Learned estimates of DFT results for known or invented materials.

Compound; Space group; Functional; Remark; Predicted band gap Eg [eV]
Ba8Co4Fe4O23; Imm2; ML-HSE; -; 0.07
Cd2PdMg; I-4m2; ML-HSE; -; 0.00
NaHfAsAu2O7; P1; ML-GW (G0W0@r²SCAN); -; 2.48
MoRbFr2F6; Fm-3m; ML-HSE; -; 3.77
TbCr2S6; C2/m; ML-HSE; 4f levels left out; 0.00
AgZnInSe3; Cc; ML-G0W0 with spin-orbit coupling; -; 1.15
ZnTi12CaO26; Cmcm; ML-DD-r²SCANH with spin-orbit coupling; -; 4.59
MnSbS2Br; C2/m; ML-HSE; -; 2.34
Al3Sr2O6F; P-1; ML-HSE; -; 6.00
potassium tetrafluoroargentate(II); Cmce; ML-HSE; -; 2.33
C15H10N4; P-1; ML-HSE; -; 2.69
SnRh6Mn; P4/mmm; ML-HSE; -; 0.00
ordered K0.5Na0.5SrTeF; Pc; ML-HSE; -; 3.21
Ca7AsPt6; P63/mmc; ML-HSE; -; 0.00
Hg4BiSe2Cl5; P21; ML-HSE; -; 2.94
ordered Cd0.2Zn0.8O; P21; ML-GW (G0W0@r²SCAN); -; 2.12
KBa5Sn2Ge2N9; C2/m; ML-HSE; -; 2.69
PbFe2Ge4O12; P1; ML-HSE; -; 3.81
CoWO4H2; P-3m1; ML-HSE; -; 3.14
Bi3Al7Sb3P; R3m; ML-HSE; -; 0.90
VZn4Li3S8; P-4; ML-HSE; -; 1.66
Rb8As2Te; Immm; ML-HSE; -; 0.85
AlCuGeSiP4; I-4; ML-DD-RSH-CAM; -; 1.48
Ga2BaSb2; Pnma; ML-HSE; -; 0.27